These calculated values have been blurred a little, so none is exact

approximate DFT-HSE06 predicts that a sulfur-for-nitrogen substitution complexed with a sulfur-for-nitrogen substitution in c-boron nitride has a (2+/0) thermodynamic transition level above the valence band edge of 4.93 eV.
approximate DFT-HSE06 predicts that a titanium-for-zirconium substitution in baddeleyite (zirconium oxide) has a (−/2−) thermodynamic transition level above the valence band edge of 5.22 eV.
approximate DFT-HSE06 gives Ge on Al's site next to interstitial H in wurtzite AlN in P63mc a (0/2−) thermodynamic transition level above the valence band edge of 5.43 eV.
approximate DFT-HSE06 predicts that an interstitial copper atom complexed with a nitrogen-for-oxygen substitution in monoclinic hafnium dioxide has a (+/0) thermodynamic transition level above the valence band edge of 1.91 eV.
approximate DFT-HSE06 gives a nitrogen substitutional complexed with an indium substitutional in germanium a (0/−) thermodynamic transition level above the valence band edge of 0.4 eV.
approximate DFT-HSE06 predicts that a hafnium-for-gallium substitution complexed with a chlorine-for-oxygen substitution in β-gallia in C2/m (remark: the host may rearrange around Cl_O–Hf_Ga(0); at or just beyond a band edge in HSE06) has a (2+/0) thermodynamic transition level above the valence band edge of 5.19 eV.
approximate DFT-HSE06 gives N on O's site next to Si on Hf's site in HfSiO4 in I41/amd (remark: N_O–Si_Hf(+4) may not be converged) a (4+/3+) thermodynamic transition level above the valence band edge of 0.02 eV.
approximate DFT-HSE06 gives a magnesium-for-aluminum substitution in θ-aluminium oxide a (0/−) thermodynamic transition level above the valence band edge of 0.56 eV.
approximate DFT-HSE06 gives an interstitial hydrogen atom complexed with a titanium monovacancy in rutile titania in P42/mnm (remark: sensitive to the host's soft mode; the host may rearrange around v_Ti–H_i(+1)) a (+/3−) thermodynamic transition level above the valence band edge of 0.88 eV.
approximate DFT-HSE06 gives a tellurium monovacancy complexed with an indium-for-cadmium substitution in cadmium telluride a (+/−) thermodynamic transition level above the valence band edge of 1.53 eV.
approximate DFT-HSE06 gives a silicon-for-gallium substitution complexed with an arsenic antisite on the gallium site in gallium(III) arsenide a (2+/+) thermodynamic transition level above the valence band edge of 0.29 eV.
approximate DFT-HSE06 gives a cadmium-for-gallium substitution complexed with an aluminum-for-gallium substitution in gallium(III) nitride a (0/−) thermodynamic transition level above the valence band edge of 0.56 eV.
approximate DFT-HSE06 gives a silicon monovacancy complexed with a germanium-for-silicon substitution in 4H-silicon carbide (remark: Ge_Si–v_Si can rearrange into a lower defect) a (2−/3−) thermodynamic transition level above the valence band edge of 2.71 eV.
approximate DFT-HSE06 predicts that a gallium-for-tin substitution in rutile stannic oxide has a (+/0) thermodynamic transition level above the valence band edge of 0.38 eV.
approximate DFT-HSE06 gives an oxygen monovacancy complexed with a fluorine-for-oxygen substitution in cubic yttrium(III) oxide a (3+/2+) thermodynamic transition level above the valence band edge of 2.55 eV.
approximate DFT-HSE06 gives a rhenium-for-tungsten substitution complexed with a nitrogen-for-selenium substitution in 2H-tungsten diselenide (remark: at or just beyond a band edge in HSE06) a (+/0) thermodynamic transition level above the valence band edge of 0.14 eV.